Estimates for ideal, clean interfaces

{"formula": "hexagonal YCo5(11-21) deposited on orthorhombic Te2SO7(010)", "xc": "estimated r2SCAN+rVV10", "remark": "this method failed a lab check: work of separation", "work of interfacial separation [J m-2]": 0.88}
{"formula": "P63/mcm Zr5Ge3(10-10) on P63/mmc WS2(0001)", "xc": "estimated r2SCAN+rVV10", "remark": "this method failed a lab check: work of separation", "work of interfacial separation [J m-2]": 1.74}
{"formula": "cubic NdZn(100) deposited on cubic SrO(100)", "xc": "estimated r2SCAN+rVV10", "remark": "this method failed a lab check: work of separation", "work of interfacial separation [J m-2]": 1.61}
{"formula": "orthorhombic Cd2GeAs4(001) deposited on tetragonal CaWO4(001)", "xc": "estimated r2SCAN+rVV10", "work of interfacial separation [J m-2]": 0.46}